ScMnGe (P63mc, no. 186) by ML-r²SCAN → figure of merit ρ_0λ 39 ×10⁻¹⁶ Ω m²
Sr6PtAg2 (P-3m1) by ML-r²SCAN → figure of merit ρ_0λ 35 ×10⁻¹⁶ Ω m²
LaFe2Si2 (I4/mmm) by ML-r²SCAN → figure of merit ρ_0λ 23 ×10⁻¹⁶ Ω m²
LaMn2Al3 (P6/mmm, no. 191) by ML-r²SCAN → figure of merit ρ_0λ 20 ×10⁻¹⁶ Ω m²
La2Ir2Si2B (C2/m, no. 12) by ML-r²SCAN → figure of merit ρ_0λ 27 ×10⁻¹⁶ Ω m²
IrInSn3 (Pmma) by ML-r²SCAN → figure of merit ρ_0λ 18 ×10⁻¹⁶ Ω m²
CaMn4Al8Ag5 (R-3m, no. 166) by ML-r²SCAN → figure of merit ρ_0λ 26 ×10⁻¹⁶ Ω m²
Sr6Pd2Au (P-31m) by ML-r²SCAN → figure of merit ρ_0λ 38 ×10⁻¹⁶ Ω m²
SrPtCd2 (Cmcm, no. 63) by ML-r²SCAN → figure of merit ρ_0λ 18 ×10⁻¹⁶ Ω m²
Cr2Mn2C3 (P63/mmc, no. 194) by ML-r²SCAN → figure of merit ρ_0λ 21 ×10⁻¹⁶ Ω m²
NdCu4Ni10AgSn3 (Pmmm, no. 47) by ML-r²SCAN → figure of merit ρ_0λ 16 ×10⁻¹⁶ Ω m²
Ta3Zn12PdRh8 (P-1, no. 2) by ML-r²SCAN → figure of merit ρ_0λ 27 ×10⁻¹⁶ Ω m²
ordered TmTe0.25Se0.75 (P3m1, no. 156) by ML-r²SCAN → figure of merit ρ_0λ 34 ×10⁻¹⁶ Ω m²
Hf6Zr2Al4Co (P-1, no. 2) by ML-r²SCAN → figure of merit ρ_0λ 22 ×10⁻¹⁶ Ω m²
Sc8RhAg2 (Immm) by ML-r²SCAN → figure of merit ρ_0λ 39 ×10⁻¹⁶ Ω m²
Ca6Hf9Ge3As10Ru (P-6m2) by ML-r²SCAN → figure of merit ρ_0λ 34 ×10⁻¹⁶ Ω m²
La6Si2AsTe3 (C2/m, no. 12) by ML-r2SCAN+rVV10 → figure of merit ρ_0λ 44 ×10⁻¹⁶ Ω m²
Rh5Si3S (P63/mcm, no. 193) by ML-r²SCAN → figure of merit ρ_0λ 21 ×10⁻¹⁶ Ω m²
Y3Mg8Zn (R3m) by ML-r²SCAN → figure of merit ρ_0λ 21 ×10⁻¹⁶ Ω m²
Mg4La3Zn (P4/mmm, no. 123) by ML-r²SCAN → figure of merit ρ_0λ 24 ×10⁻¹⁶ Ω m²
HgGaSb2 (I-42d) by ML-r2SCAN+rVV10 → figure of merit ρ_0λ 20 ×10⁻¹⁶ Ω m²
YCu9Pt2Rh6 (P-3m1, no. 164) by ML-r²SCAN → figure of merit ρ_0λ 12 ×10⁻¹⁶ Ω m²
Pd5Al4Sn (P4/mmm, no. 123) by ML-r²SCAN → figure of merit ρ_0λ 11 ×10⁻¹⁶ Ω m²
Sc3RhGa5 (Amm2, no. 38) by ML-r²SCAN → figure of merit ρ_0λ 26 ×10⁻¹⁶ Ω m²